Estimates, from a fitted model

For each compound: ML-estimated bulk modulus K [GPa]; ML-estimated Young's modulus E [GPa]; ML-estimated Debye θ [K]; ML-estimated highest zone-centre phonon frequency [cm-1]
Al0.8Co5.056Ga1.264Mo0.88 | 194 217 410 327
Si2Li5.4Rb0.6O7 | 71 107 620 1005
TaNbBi2O8 | 105 133 320 899
ZnPr2Se4 | 60 71 230 237
Ga2O (Pn-3m) | 65 74 300 450
NaC3 | 38.9 50 410 2337
FeO3Zn | 185 175 500 632
TeS3 | 14.3 25.5 170 403